* F$_{6}$MnSr$_{2}$ (P4$_{2}$/mnm): ML-r2SCAN+U shifted to the HSE06 gap reciprocal dispersive power 84
* Ge$_{9}$Hf$_{10}$O$_{40}$Te (C2): ML-r2SCAN shifted to the HSE06 gap + SOC reciprocal dispersive power 33
* Cl$_{34}$K$_{3}$Mg$_{6}$Rb$_{4}$Sn$_{6}$Tl$_{3}$ (P1): ML-r2SCAN+rVV10 shifted to the HSE06 gap reciprocal dispersive power 18
* O$_{9}$P$_{2}$TiYZn (Pnma): ML-r2SCAN+U shifted to the HSE06 gap reciprocal dispersive power 50